Rough figures, taken from calculations and perturbed at random

TiN, substitutional Cu on the Ti sublattice diffusing with a Ti vacancy, rock-salt
functional: approximate r2SCAN
long-range migration barrier (in all three dimensions): 3.59 eV

GeO2 in P3121, vacancy-mediated C diffusion, α-quartz, on O's site, paired with a vacancy of O, charge -2
functional: approximate r2SCAN
migration barrier (along [0 0 1]): 2.69 eV

InGaZnO4 in P2/m, Pt migration by the interstitial mechanism, ordered crystalline, charge +2
functional: approximate r2SCAN
diffusion barrier (along [0 1 0]): 1.94 eV

ZnSe, He_i with charge 0, zinc-blende
functional: approximate HSE06
migration barrier (in all three dimensions): 0.07 eV